| formula | symmetry | functional | E_coh with spin-orbit coupling [eV/atom] |
|---|---|---|---|
| K10Sn3Te3 | P-62m | ML-DFT-r2SCAN | 2.26 |
| Al6Zn2Ir | I4/mmm | ML-DFT-r2SCAN | 3.63 |
| La2CuPt2 | P4/mbm | ML-DFT-r2SCAN | 5.25 |
| Rb2Na4RhO | P-3m1 | ML-DFT-r2SCAN | 2.09 |
| Lu2RhPd | Amm2 | ML-DFT-r2SCAN | 5.40 |
| Sc4HfGa3 | P4/mmm | ML-DFT-r2SCAN | 4.27 |
| Fe2Pd5In | I4/mmm | ML-DFT-r2SCAN | 4.31 |
| Mn2PtAu4 | C2/m | ML-DFT-r2SCAN | 3.99 |
| Pd4Ag2Cu3 | C2/m | ML-DFT-r2SCAN | 3.86 |
| In6Ga9Ge4Pt8Au3 | Amm2 | ML-DFT-r2SCAN | 3.93 |
| NbNiPt2 | I4/mmm | ML-r²SCAN+rVV10 | 6.17 |
| Sc2IrTi4 | I4/mmm | ML-DFT-r2SCAN | 5.07 |
| La2Pt4ZnIn3 | P-4m2 | ML-DFT-r2SCAN | 4.50 |
| Si2ScPt4Ga3 | P-4m2 | ML-DFT-r2SCAN | 5.01 |
| monoclinic InPO4·2H2O | - | ML-DFT-r2SCAN | 4.37 |
| Zr6CrGe4Rh | P63mc | ML-DFT-r2SCAN | 5.57 |
| Sr2SiTe2Se2 | P21/m | ML-r²SCAN+rVV10 | 4.05 |
| LaYNi2Fe2 | P-3m1 | ML-DFT-r2SCAN | 4.50 |
| WMgNi | Pmma | ML-DFT-r2SCAN | 4.58 |
| Ag2BiScSe4 | I-4m2 | ML-DFT-r2SCAN | 3.34 |
| ZrNiAs2 | I4/mmm | ML-DFT-r2SCAN | 4.75 |
| Sn2Mn5 | P63/mmc | ML-DFT-r2SCAN | 3.13 |
| Mg8NiAu2 | C2/m | ML-DFT-r2SCAN | 2.59 |
| HfRuNiCa | Pmmm | ML-DFT-r2SCAN | 5.03 |